## Zr2CuTe2Pd5 (F-43m, No. 216)
ML-r²SCAN results
B_0: 115 GPa

## Pm-3m Ti3AlC(111) on R-3m Bi2Te2S(0001)
ML-r2SCAN+rVV10 with HSE06 band edges results
remark: this method failed a lab check
E_c − E_F at the interface: -0.74 eV

## amorphous Si55Ni23Ca22 oxide
ML-r2SCAN+rVV10 results
remark: a learned potential made the glass
energy of formation from the elements: -2.89 eV atom⁻¹

## RbYSiS4 (P2_1, No. 4), nitrogen on the sulfur site
ML-HSE results
remark: further charges may be stable
transition level ε(0/−) measured from the VBM: 1.06 eV